Values estimated by a neural network for materials that may not exist (not simulated directly)

[ML-r2SCAN+rVV10] Li2BaSn2Te4 (R-3m, no. 166), (10-11) face, from the bulk band edges: ionization potential = 4.22 eV
[ML-HSE06] Ta2Co2InSb (P-4m2, no. 115), (113) face, from the bulk band edges: ionization potential = 4.77 eV
[ML-r2SCAN] KBiO2 (C2/c, no. 15), (10-1) face, from the bulk band edges: ionization potential = 4.06 eV
[ML-HSE06] RaBiO(BO3) (Pnma, no. 62), (101) face, from the bulk band edges: ionization potential = 6.29 eV
[ML-HSE06] Ba3CaSn2P2O13 (R-3, no. 148), (21-34) face, from the bulk band edges: ionization potential = 6.84 eV
[ML-HSE06] Ba2SrFeN3 (C2/m), (20-1) surface, from the bulk band edges: ionization potential = 2.21 eV
[ML-r2SCAN+rVV10] CsSeH (I4/m), (001) surface, from the bulk band edges: ionization potential = 4.46 eV
[ML-HSE06] CuMgF5 (P21/c, no. 14), (111) face, from the bulk band edges: ionization potential = 11.01 eV
[ML-HSE06] InGaAlP3 (Imm2), (010) surface, from the bulk band edges: ionization potential = 5.74 eV
[ML-r2SCAN] AgHgBi6O10 (Pna21, no. 33), (100) face, from the bulk band edges: ionization potential = 4.97 eV
[ML-r2SCAN] NaUO2(BO3) (Pbcm, no. 57), (010) face, from the bulk band edges: ionization potential = 6.54 eV
[ML-r2SCAN] Pr3TbO6 (R-3, no. 148), (0001) face, from the bulk band edges (remark: 4f levels left out): ionization potential = 4.05 eV
[ML-HSE06] Cu2Mg3GeO6 (C2/m, no. 12), (111) face, from the bulk band edges: ionization potential = 5.06 eV
[ML-r2SCAN+U] chromium(III) fluoride (CrF3) (C2/c, no. 15), (100) face, from the bulk band edges: ionization potential = 8.93 eV
[ML-HSE06] TlHSeO4 (P21/m, no. 11), (100) face, from the bulk band edges: ionization potential = 7.54 eV
[ML-HSE06] Sb3NbSe4 (P-43m, no. 215), (100) face, from the bulk band edges: ionization potential = 4.87 eV